Nd$_{5}$GeS$_{4}$ in I4/m, neutral Nd vacancy (VNd), μ_Nd at the Nd-rich limit
functional: ML-r2SCAN
E$_{f}$: 2.68 eV

BaIr in R-3m, neutral Ba vacancy (VBa), μ_Ba at the Ba-rich limit
functional: ML-r2SCAN
E$_{f}$: 2.42 eV

Y$_{7}$B$_{4}$C$_{4}$ in Immm, neutral B vacancy (VB), μ_B at the B-rich limit
functional: ML-r2SCAN
E$_{f}$: 2.27 eV

Zr$_{4}$GeSi$_{3}$ in P2$_{1}$/m, neutral Ge vacancy (VGe), μ_Ge at the Ge-rich limit
functional: ML-r2SCAN
E$_{f}$: 2.76 eV

CaBiIn$_{2}$O$_{6}$ in R3, neutral In vacancy (VIn), μ_In at the In-rich limit
functional: ML-r2SCAN
E$_{f}$: 4.81 eV

MgIn4P4Te in R3m, neutral Te vacancy, Te-rich
functional: ML-r2SCAN+rVV10
E$_{f}$: 2.04 eV

BaCoIO$_{6}$ in P312, neutral O vacancy (VO), μ_O at the O-rich limit
functional: ML-r2SCAN
E$_{f}$: 2.13 eV

La2PbGe2 in Cmmm, neutral La vacancy, La-rich
functional: ML-r2SCAN
E$_{f}$: 3.21 eV

La$_{2}$PrTa$_{7}$SnO$_{20}$ in P6$_{3}$mc, neutral O vacancy (VO), μ_O at the O-rich limit
functional: ML-r2SCAN
E$_{f}$: 5.74 eV

Eu3VF6 in P21/c, neutral F vacancy, F-rich
functional: ML-r2SCAN+U
E$_{f}$: 6.24 eV

V$_{12}$WN$_{3}$ in R-3, neutral N vacancy (Vac$_{N}$), μ_N at the N-rich limit
functional: ML-r2SCAN
E$_{f}$: 4.04 eV

Ba$_{2}$Cu$_{2}$PuS$_{5}$ in C2/m, neutral S vacancy (VS), μ_S at the S-rich limit
functional: ML-r2SCAN
E$_{f}$: 2.55 eV

Ca$_{3}$Ge in Cmcm, neutral Ge vacancy (VGe), μ_Ge at the Ge-rich limit
functional: ML-r2SCAN
E$_{f}$: 2.69 eV

LiB2N2 in R-3m, neutral N vacancy, N-rich
functional: ML-r2SCAN
E$_{f}$: 4.83 eV

AgCoPO$_{4}$ in P-1, neutral O vacancy (VO), μ_O at the O-rich limit
functional: ML-r2SCAN+U
E$_{f}$: 4.11 eV

NiPd2Mg2Si in P212121, neutral Ni vacancy, Ni-rich
functional: ML-r2SCAN
E$_{f}$: 1.16 eV